Crystal  Space group  Method  Strongest IR peak position [cm-1]
Sm(HCO2)3  R3m  ML-r2SCAN meta-GGA  1735
YC3N5  P21/c  ML-r2SCAN+rVV10 and r2SCAN  2381
Zn3MgO4  P-43m  ML-r2SCAN meta-GGA  422
LiSc(PS4)(SH)  P-1  ML-r2SCAN meta-GGA  500